Calculated results with some random noise added

Si on Hf's site next to Sr on Hf's site in m-HfO2 was studied in approximate HSE06 (remark: the host may rearrange around Si_Hf–Sr_Hf(+1); a lower state of Si_Hf–Sr_Hf(+1) may be missing; the host may rearrange around Si_Hf–Sr_Hf(0)), where its energy of the +1/0 transition above the valence band top equals 0.9 eV. Lithium in place of one gallium atom beside carbon at a gallium site in wurtzite GaN was studied in approximate HSE06, where its transition level above valence band (+1/0) equals 0.99 eV. A vanadium substitutional on Si next to a B substitutional on C in 4H-silicon carbide (space group P63mc, #186) was studied in approximate HSE06 (remark: at or just beyond a band edge in HSE06), where its E(0/+1) - E_VBM equals 0.12 eV. Within approximate HSE06, the N vacancy and one S atom in place of a host N atom side by side in wurtzite AlN is found to have a transition level above valence band (+3/+2) of -0.16 eV.